Formula  Symmetry  Functional  Elastic modulus c12 [GPa]
CaLaMg2Sb2  P-3m1  ML-r2SCAN  34